A fitted model's guesses for possibly hypothetical materials

GeB2O4 [Ama2], (110) surface by ML-r²SCAN+D4 → ionization energy 6.84 eV
trigonal Ba2SrCa6O9 (barium strontium calcium oxide) [P3], (01-12) face by ML-r²SCAN+rVV10 → ionization energy 3.67 eV
orthorhombic Zn6Pd3O6(BO3)2 [Cmmm], (110) face by ML-r2SCAN → ionization energy 5.42 eV
tetragonal strontium selenate [I41/a], (001) face by ML-r2SCAN → ionization energy 7.63 eV
rhombohedral SrZrN2 (strontium zirconium nitride) [R-3m], (0001) face by ML-r2SCAN → ionization energy 1.99 eV
orthorhombic (SF3)(AlF4) [Pnma], (101) face by ML-r2SCAN → ionization energy 8.95 eV
tetragonal SiNH [P4/nmm], (001) face by ML-r2SCAN → ionization energy 5.72 eV
orthorhombic cesium tetrathioantimonate [Pmn21], (010) face by ML-r2SCAN → ionization energy 4.39 eV
AlCdSCl2F [I4mm], (114) surface by ML-r2SCAN → ionization energy 7.08 eV
C18H16O4S2 [P-1], (01-1) surface by ML-r²SCAN+rVV10 → ionization energy 5.39 eV
RbK3PO3N [P213], (110) surface by ML-r2SCAN → ionization energy 2.49 eV
tetragonal Ca2HgF6 (calcium mercury fluoride) [P42/mnm], (110) face by ML-r2SCAN → ionization energy 7.92 eV
monoclinic Gd2Te4O11 [C2/c], (010) face by ML-r2SCAN → ionization energy 6.27 eV
hexagonal MoGe3P5 [P63/mmc], (10-10) face by ML-r²SCAN+rVV10 → ionization energy 5.05 eV
MgSi2B12 [Cm], (130) surface by ML-r2SCAN → ionization energy 4.49 eV
monoclinic copper metasilicate [C2/m], (001) face by ML-r²SCAN+U+rVV10 → ionization energy 7.01 eV
LuMgAlO4 [Pnma], (210) surface by ML-r2SCAN → ionization energy 5.99 eV
triclinic potassium persulfate [P-1], (023) face by ML-r2SCAN → ionization energy 7.06 eV
monoclinic Mn3Ga2SnO8 (manganese gallium tin oxide) [P2/m], (001) face by ML-r2SCAN → ionization energy 5.08 eV
orthorhombic ordered Bi2Te0.5Se2.5 [Pmn21], (010) face by ML-r²SCAN+rVV10 → ionization energy 5.51 eV
NaMnO2 [Amm2], (100) surface by ML-r²SCAN+U → ionization energy 3.01 eV
rhombohedral KAtO3 [R3m], (11-20) face by ML-r2SCAN → ionization energy 5.86 eV
rhombohedral MgSb4Te4Pb7 [R-3m], (01-12) face by ML-r2SCAN → ionization energy 4.30 eV
rhombohedral BaAl2Sb2O7 [R32], (0001) face by ML-r2SCAN → ionization energy 4.90 eV
ErNbS4 [I41/amd], (110) surface by ML-r²SCAN+rVV10 (remark: 4f levels left out) → ionization energy 6.75 eV
tetragonal HgInAlS4 (mercury indium aluminum sulfide) [I-4], (100) face by ML-r²SCAN+rVV10 → ionization energy 6.65 eV
Na2ZnIn2S5 [Cm], (120) surface by ML-r2SCAN → ionization energy 5.60 eV
trigonal selenium [P3121], (10-10) face by ML-r²SCAN+rVV10 → ionization energy 5.34 eV
cubic scandium fluoride [Pm-3m], (210) face by ML-r²SCAN+rVV10 → ionization energy 9.73 eV
orthorhombic rubidium fluoride [Cmcm], (010) face by ML-r2SCAN → ionization energy 5.87 eV
trigonal magnesium hydroxide [P-3m1], (0001) face by ML-r²SCAN+rVV10 → ionization energy 4.62 eV
tetragonal ordered Hg0.2Cd0.8Te [I-4m2], (001) face by ML-r²SCAN+rVV10 → ionization energy 5.49 eV